Approximate values: calculated results with some random noise added.

For Cr solute in Cu at 800 K, we find the approximate DFT-r2SCAN lowest site segregation energy ΔE_seg to be -0.46 eV.
Note on As solute in Ti at 900 K: lowest site segregation energy ΔE_seg with approximate DFT-r2SCAN is -0.1 eV.
In the approximate DFT-r2SCAN description of In in Pt at 850 K, the lowest site segregation energy ΔE_seg is -0.24 eV.
Approximate DFT-r2SCAN predicts the lowest site segregation energy ΔE_seg for N solute in Ti at 800 K to be about -0.2 eV.
When S in Cu at 800 K is treated with approximate DFT-r2SCAN, the lowest site segregation energy ΔE_seg is about -1.29 eV.
The lowest site segregation energy ΔE_seg for Al in Ni at 650 K, according to approximate DFT-r2SCAN, is -0.18 eV.
Q: What is the approximate DFT-r2SCAN lowest site segregation energy ΔE_seg for vanadium solute in Rh at 800 K? A: -0.3 eV.
